Zn<sub>3</sub>Sc<sub>4</sub>N<sub>6</sub> (R-3m) was studied in ML-DFT-HSE06, where its estimated direct band gap equals 2.24 eV.

MgCoSnO<sub>4</sub> (P-31m) was studied in ML-DFT-HSE06, where its estimated direct band gap equals 2.70 eV.

NaYCoCl6 (C2) was studied in ML-r2SCAN+U+rVV10, where its estimated direct band gap equals 3.47 eV.

Within ML-DFT-HSE06, Al<sub>2</sub>V<sub>3</sub>SiO<sub>8</sub> (Amm2) is found to have an estimated direct band gap of 2.90 eV.

Within ML-r2SCAN+rVV10, CaMo<sub>3</sub>Se<sub>4</sub> (P-1) is found to have an estimated direct band gap of 1.27 eV.

Rb2Ga2NiGe2O8 (P-1) was studied in ML-DFT-r2SCAN, where its estimated direct band gap equals 2.32 eV.

C14H13N3O3Te (P3m1) was studied in ML-DFT-HSE06, where its estimated direct band gap equals 2.50 eV.

Within ML-r2SCAN+rVV10, C<sub>5</sub>H<sub>5</sub>NO<sub>3</sub>SPb (P2<sub>1</sub>/c) is found to have an estimated direct band gap of 2.97 eV.